Li16.02Si4N0.4 exhibits an ML-estimated electrical resistivity of 110 μΩ-cm.